# Estimates from a network trained on simulations (not first-principles results)

Formula  Symmetry  System  Functional  Remark  Result
1L HfSe2 in contact with ZrSiS  -  -  ML-r2SCAN+rVV10 with HSE06 band edges  this method failed a lab check  n-type Schottky barrier height 0.28 eV
non-crystalline silicon hafnium oxide (Si0.8Hf0.2O2)  -  -  ML-r²SCAN  a learned potential made the glass  dielectric constant κ (static) 5.32
(001) FeSr2O3H surface  P4/nmm, #129  from the bulk band edges  ML-r2SCAN+U  -  ionisation energy 3.62 eV
amorphous La50Hf46Si4 oxide  -  -  ML-r²SCAN  a learned potential made the glass  dielectric constant κ (static) 21.7